## Ba₂Mn₄Ni₃F₁₈ (P1̄, no. 2)
ML-r2SCAN+U results
phonon free energy at 1000 K: -305 meV/atom

## WPt9 (P4/mmm)
ML-DFT (r2SCAN) results
optical dielectric constant (real part, 633 nm): -19.4

## amorphous aluminum-iridium alloy (54 at.% Al and 46 at.% Ir)
ML-DFT (r2SCAN) results
remark: a learned potential made the glass
mean bond length: 2.711 Å

## C5H18CeClS10 (P-1)
ML-hybrid DFT (HSE06) results
estimated Eg (direct): 2.96 eV

## ZnMn2F6 (P-31m)
ML-r2SCAN+U results
largest frequency gap in the phonon band structure: 0 1/cm

## Mg₅Co₃CuO₁₂ (P1̄, no. 2)
ML-r2SCAN+U results
mean-field ordering temperature: 33 K

## BaAs₂O₄ (C2/m, no. 12)
ML-r2SCAN and r2SCAN+rVV10 results
birefringence: 0.181

## Sc₆Ga₈Fe₃Rh₁₇ (Pmmm, no. 47)
ML-DFT (r2SCAN) results
ε2^inter(0.5 eV): 39.8

## Y₄Pt₃Ga (Pm, no. 6)
ML-DFT (r2SCAN) results
volume-normalised absorption cross-section of a small spherical particle in water over 700–1350 nm: 6.05 μm²/μm³

## FeCo₂Ni (P4/mmm, no. 123)
ML-DFT (r2SCAN) results
bare intraband plasma frequency ħω_p: 7.14 eV

## Ag₄MgP₁₂ (P2₁/c, no. 14)
ML-DD-r2SCANH with spin-orbit coupling results
difference between the lowest direct and fundamental band gaps (E_dir − Eg) in DD-r2SCANH: 0.159 eV

## YNiPtMo (P-6m2)
ML-DFT (r2SCAN) results
speed of longitudinal sound waves: 4.72 km s⁻¹